Surrogate-model predictions

wurtzite AlN (P63mc), Mn on Al's site next to interstitial Cr | estimated HSE06 hybrid DFT | binding energy E$_b$ (positive means attraction) for Mn$_\text{Al}$[0] + Cr$_\text{i}$[+1] -> (Mn$_\text{Al}$-Cr$_\text{i}$)[+1] 1.58 eV
cubic Y$_2$O$_3$, Ge$_\text{Y}$–Mo$_\text{Y}$ | ML-estimated HSE06 hybrid DFT | binding energy E$_b$ (positive means attraction) for Ge$_\text{Y}$[+1] + Mo$_\text{Y}$[+2] -> (Ge$_\text{Y}$-Mo$_\text{Y}$)[+3] 0.17 eV
monoclinic HfO$_2$ (P2$_1$/c), F$_\text{i}$–Li$_\text{i}$ | estimated HSE06 hybrid DFT | binding energy E$_b$ (positive means attraction) for F$_\text{i}$[-1] + Li$_\text{i}$[+1] -> (F$_\text{i}$-Li$_\text{i}$)[0] 0.67 eV
4H-SiC (P6$_3$mc), Zn$_\text{Si}$–Be$_\text{i}$ | ML-estimated HSE06 hybrid DFT | binding energy E$_b$ (positive means attraction) for E$_F$ at midgap 3.2 eV
zinc-blende CdTe, Br$_\text{Te}$–Cl$_\text{Te}$ | estimated HSE06 hybrid DFT | binding energy E$_b$ (positive means attraction) for E$_F$ at the CBM 0.1 eV
zinc-blende ZnS (F$\bar{4}$3m), Ta$_\text{Zn}$–Na$_\text{i}$ | ML-estimated HSE06 hybrid DFT | binding energy E$_b$ (positive means attraction) for Ta$_\text{Zn}$[+1] + Na$_\text{i}$[+1] -> (Ta$_\text{Zn}$-Na$_\text{i}$)[+2] -0.31 eV
h-BN (P63/mmc), La on B's site next to Sr on B's site | surrogate HSE06 hybrid DFT | binding energy E$_b$ (positive means attraction) for La$_\text{B}$[0] + Sr$_\text{B}$[-1] -> (La$_\text{B}$-Sr$_\text{B}$)[-1] 1 eV
2H-MoS2 (P63/mmc), C on S's site next to interstitial vanadium (V, which isn't a vacancy) | ML-predicted HSE06 hybrid DFT | binding energy E$_b$ (positive means attraction) for C$_\text{S}$[-1] + vanadium$_\text{i}$[+1] -> (C$_\text{S}$-vanadium$_\text{i}$)[0] 2.22 eV
α-quartz GeO$_2$ (P3$_1$21), F$_\text{O}$–Ti$_\text{Ge}$ | ML-estimated HSE06 hybrid DFT | binding energy E$_b$ (positive means attraction) for E$_F$ at midgap 0.42 eV
hexagonal GaN, O$_\text{N}$–Co$_\text{i}$ | ML-HSE06 hybrid DFT | binding energy E$_b$ (positive means attraction) for O$_\text{N}$[+1] + Co$_\text{i}$[+1] -> (O$_\text{N}$-Co$_\text{i}$)[+2] -0.56 eV
alpha-Ge, Zn$_\text{Ge}$–H$_\text{i}$ | ML-estimated HSE06 hybrid DFT | binding energy E$_b$ (positive means attraction) for Zn$_\text{Ge}$[-2] + H$_\text{i}$[+1] -> (Zn$_\text{Ge}$-H$_\text{i}$)[-1] 1.1 eV
wurtzite ZnO (P63mc), Sr on Zn's site next to a vacancy of Zn | ML-predicted HSE06 hybrid DFT | binding energy E$_b$ (positive means attraction) for Sr$_\text{Zn}$[0] + V$_\text{Zn}$[-2] -> (Sr$_\text{Zn}$-V$_\text{Zn}$)[-2] 0.5 eV
sapphire (Al$_2$O$_3$), Cl$_\text{O}$–Co$_\text{i}$ | ML-HSE06 hybrid DFT | binding energy E$_b$ (positive means attraction) for Cl$_\text{O}$[-1] + Co$_\text{i}$[-1] -> (Cl$_\text{O}$-Co$_\text{i}$)[-2] 0.87 eV
α-quartz SiO$_2$, Be$_\text{Si}$–Sc$_\text{Si}$ | ML-estimated HSE06 hybrid DFT | binding energy E$_b$ (positive means attraction) for Be$_\text{Si}$[-2] + Sc$_\text{Si}$[-1] -> (Be$_\text{Si}$-Sc$_\text{Si}$)[-3] -1.81 eV
monoclinic ZrO$_2$ (P2$_1$/c), C$_\text{O}$–Fe$_\text{i}$ | estimated HSE06 hybrid DFT | binding energy E$_b$ (positive means attraction) for C$_\text{O}$[-1] + Fe$_\text{i}$[+1] -> (C$_\text{O}$-Fe$_\text{i}$)[0] 1.83 eV
ZB InP, B$_\text{In}$–Si$_\text{In}$ | ML-estimated HSE06 hybrid DFT | binding energy E$_b$ (positive means attraction) for B$_\text{In}$[0] + Si$_\text{In}$[+1] -> (B$_\text{In}$-Si$_\text{In}$)[+1] -0.09 eV